formula & symmetry & method & bulk modulus B$_0$ [GPa] \\
\hline
Sr2Ba4PdGa3 & P-4m2 & ML-r2SCAN meta-GGA & 22.2 \\